orthorhombic Ac3Sc2AsS6 (space group Amm2)
functional: ML-r2SCAN+rVV10
conduction-band effective mass: 0.4 mₑ

monoclinic Ba2Cd2As3 (space group C2/m)
functional: ML-r2SCAN+rVV10
conduction-band effective mass: 0.3 mₑ

tetragonal Tl2PdBr4 (space group P4/mmm)
functional: ML-r2SCAN+rVV10
conduction-band effective mass: 0.7 mₑ

triclinic Ge13H14ClN5 (space group P-1)
functional: ML-r2SCAN+rVV10
conduction-band effective mass: 1.2 mₑ